ML estimates

With ML-r2SCAN+D3, we obtain for glassy germanium-antimony-selenium (25 at.% Ge, 42 at.% Sb and 33 at.% Se) (remark: a learned potential made the glass) a formation energy of -0.04 eV/atom.

With ML-DFT-r2SCAN, we obtain for glassy Si32.9Ti3.2O47.3N16.6 (remark: a learned potential made the glass) a formation energy of -2.36 eV/atom.

With ML-DFT-r2SCAN, we obtain for glassy Ti/Mg-doped Ga2O3 (12 cation % Ti and 11 cation % Mg) (remark: a learned potential made the glass) a formation energy of -2.42 eV/atom.

With ML-DFT-r2SCAN, we obtain for glassy Y20.8Si17.7O51.7N9.9 (remark: a learned potential made the glass) a formation energy of -3.09 eV/atom.

Calculations on glassy Si-La-Y-Al-O (cation ratio Si:La:Y:Al = 53:30:13:4) with ML-DFT-r2SCAN (remark: a learned potential made the glass) yield a formation energy of -3.31 eV/atom.

Calculations on glassy Y/Sr-doped SiO2 (4 cation % Y and 3 cation % Sr) with ML-DFT-r2SCAN (remark: a learned potential made the glass) yield a formation energy of -2.96 eV/atom.

With ML-DFT-r2SCAN, we obtain for glassy La16Si14.1Ta8O40.8N21 (remark: a learned potential made the glass) a formation energy of -2.61 eV/atom.

With ML-r2SCAN+D3, we obtain for glassy germanium-antimony (76 at.% Ge and 24 at.% Sb) (remark: a learned potential made the glass) a formation energy of -0.06 eV/atom.

Calculations on amorphous Si47Al41Y12 oxide with ML-DFT-r2SCAN (remark: a learned potential made the glass) yield a formation energy of -3.10 eV/atom.

With ML-r2SCAN+D3, we obtain for glassy silicon-antimony (29 at.% Si and 71 at.% Sb) (remark: a learned potential made the glass) a formation energy of 0.02 eV/atom.

Calculations on glassy silicon-arsenic-antimony (7 at.% Si, 13 at.% As and 80 at.% Sb) with ML-r2SCAN+D3 (remark: a learned potential made the glass) yield a formation energy of 0.01 eV/atom.

With ML-r2SCAN+D3, we obtain for glassy germanium-arsenic-selenium (31 at.% Ge, 31 at.% As and 38 at.% Se) (remark: a learned potential made the glass) a formation energy of -0.04 eV/atom.